Machine-learning estimates, not calculations

monoclinic HfO₂, Si–Li complex (Si_{Hf}–Liᵢ) | ML-predicted HSE06 | E_bind for Si_{Hf} (q = -2) + Liᵢ (q = +1) ⇌ (Si_{Hf}–Liᵢ) (q = -1) (positive = bound): 1.45 eV